Estimates, from a fitted model

Typical ML-estimated refractive index n of FeH3O3: 2.00